crystal; method; n-type Schottky barrier [eV]
K(110) on top of PbF2(111); ML-r²SCAN+rVV10 with HSE06 band edges; 0.90
NiAl(110) on Sr-ended SrSnO3(010) (orthorhombic perovskite structure); ML-r²SCAN+rVV10 with HSE06 band edges; 0.04
TiN(001) on top of BaO(001); ML-r²SCAN+rVV10 with HSE06 band edges; 0.32
Os(0001) on top of LiCl(110); ML-r²SCAN+rVV10 with HSE06 band edges; 3.97